These calculated values have been blurred a little, so none is exact

Crystal & Space group & System & Theory & Remark & Binding energy (positive if they attract) (Sr_Hf(0) + Ti_Hf(0) → Sr_Hf–Ti_Hf(0)) [eV] \\
\hline
monoclinic HfO2 & P21/c & Sr on Hf's site next to Ti on Hf's site & approximate HSE06 hybrid DFT & the host may rearrange around Sr_Hf–Ti_Hf(0); the host may rearrange around Sr_Hf(0) & 1.07 \\